Predictions of a model fitted to DFT (not first-principles results).

ML-r2SCAN run on rhombohedral Y₂Sb₃Ge(101̄4) surface (R3̄m, no. 166) finished: surface formation energy = 0.5 J/m²